- InCu3Sn12Rh8 in Pnnm: ML-DFT (r2SCAN) bulk elastic modulus 122 GPa
- Zr3OsCo4 in Pmmm: ML-DFT (r2SCAN) bulk elastic modulus 168 GPa
- NbV3Bi4O16 in P1: ML-DFT (r2SCAN) bulk elastic modulus 66 GPa
- DyPdSb in Pnma: ML-DFT (r2SCAN) bulk elastic modulus 102 GPa
- ErFe8Co2Ni2 in I4/mmm: ML-DFT (r2SCAN) bulk elastic modulus 154 GPa
- Ba3Nb2O8 in C2/c: ML-DFT (r2SCAN) bulk elastic modulus 64 GPa
- YSc3Sb4Br24 in I-4m2: ML-r²SCAN+rVV10 bulk elastic modulus 15.6 GPa
- NdSc3GeB2 in P6/mmm: ML-DFT (r2SCAN) bulk elastic modulus 88 GPa
- Sr3AlWN5 in P21: ML-DFT (r2SCAN) bulk elastic modulus 87 GPa
- Nb12Cu3Ni in P-3m1: ML-DFT (r2SCAN) bulk elastic modulus 176 GPa
- Ti2TaLaGe2 in Immm: ML-DFT (r2SCAN) bulk elastic modulus 108 GPa
- BaBeH2Cl2O2 in P4/n: ML-DFT (r2SCAN) bulk elastic modulus 38.2 GPa
- Na3SbO3 in I-43m: ML-DFT (r2SCAN) bulk elastic modulus 46.8 GPa
- CdAlSbS in Pmn21: ML-r²SCAN+rVV10 bulk elastic modulus 58 GPa
- Ca2AsI in R-3m: ML-r²SCAN+rVV10 bulk elastic modulus 35.2 GPa
- Sr3Ca9ScSi7Rh3 in R-3c: ML-DFT (r2SCAN) bulk elastic modulus 49.5 GPa